Machine-learning estimates, not calculations

Compound  Space group  System  Functional  Remark  E(-/2-) - E_VBM [eV]
monoclinic ZrO2  P2_1/c  manganese–vacancy defect pair (Mn_Zr–V_Zr)  ML-HSE06  shallow levels aren't counted  1.99